{"compound": "SrSi", "space_group": "Cmcm", "method": "ML-r2SCAN", "electron-phonon resistivity at 300 K [μΩ-cm]": 41.1}